Machine-learning estimates, not calculations

{"compound": "zinc-blende CdTe", "system": "As_Te substitutional defect adjacent to a single F atom replacing Te", "method": "surrogate HSE06", "fixed-charge binding energy (q = 0) [eV]": 0.45}
{"compound": "ZnSe", "space_group": "F-43m", "system": "migration of interstitial P, zinc-blende, charge +3", "method": "ML-r2SCAN", "hopping barrier for long-range diffusion [eV]": 1.09}
{"compound": "GaN", "space_group": "P63mc", "system": "Cr on interstitial sites with charge +4, wurtzite", "method": "surrogate HSE06", "diffusion barrier [eV]": 1.84}
{"compound": "monoclinic HfO2", "system": "C-on-Hf substitution adjacent to one Ta atom in place of a host Hf atom", "method": "ML-HSE06", "remark": "shallow levels aren't counted", "ε(-4/-5) referenced to the valence band edge [eV]": 5.56}
{"compound": "diamond", "system": "interstitial Be, q = +2", "method": "ML-r2SCAN", "migration barrier [eV]": 1.21}
{"compound": "bixbyite Sc2O3", "system": "P_Sc substitutional defect adjacent to Zr occupying one Sc site", "method": "surrogate HSE06", "remark": "shallow levels aren't counted", "ε(+3/+1) above the valence band maximum [eV]": 3.63}
{"compound": "bixbyite Y2O3", "system": "Be_Y-Li_Y complex", "method": "ML-HSE06", "remark": "shallow levels aren't counted", "0/-1 ionization level above the VBM [eV]": 1.44}
{"compound": "zinc-blende GaAs", "space_group": "F-43m", "system": "interstitial F atom immediately neighbouring substitutional S on the As site", "method": "surrogate HSE06", "binding energy, neutral complex from neutral partners [eV]": 1.79}
{"compound": "alpha-quartz SiO2", "space_group": "P3221", "system": "Ba on Si's site next to Mg on Si's site", "method": "estimated HSE06", "binding energy (positive if they attract) (Ba_Si(0) + Mg_Si(0) → Ba_Si–Mg_Si(0)) [eV]": 4.37}
{"compound": "molybdenite (MoS2)", "space_group": "P63/mmc", "system": "Al-on-Mo substitution as a nearest neighbour of Cu on the Mo sublattice", "method": "estimated HSE06", "remark": "shallow levels aren't counted", "-2/-3 thermodynamic level (from VBM) [eV]": 0.83}
{"compound": "c-Si", "system": "nearest-neighbour pair of the Cr interstitial and an extra Cu atom between lattice sites", "method": "surrogate HSE06", "binding energy of the pair in charge state +2 [eV]": -0.09}
{"compound": "wurtzite ZnO", "system": "nearest-neighbor pair of interstitial C and Li on the Zn site", "method": "estimated HSE06", "E_B (neutral) [eV]": 2.91}
{"compound": "theta-Al2O3", "system": "nearest-neighbor pair of a Fe_i interstitial and Ba replacing an Al atom", "method": "ML-estimated HSE06", "association energy for Ba_Al(+1) + Fe_i(+2) → Ba_Al–Fe_i(+3) [eV]": 0.42}
{"compound": "rock-salt MgO", "system": "interstitial Cu next to interstitial H", "method": "surrogate HSE06", "remark": "shallow levels aren't counted", "thermodynamic +2/0 level above the valence band [eV]": 4.21}
{"compound": "zinc-blende InP", "system": "substitutional Sb on the In site adjacent to the F_P substitutional defect", "method": "ML-HSE06", "binding energy (positive if they attract) (F_P(+1) + Sb_In(+1) → F_P–Sb_In(+2)) [eV]": 0.99}
{"compound": "rutile SnO2", "space_group": "P42/mnm", "system": "As on Sn's site next to Ca on Sn's site", "method": "ML-HSE06", "complex binding energy with E_F at mid-gap [eV]": 1.28}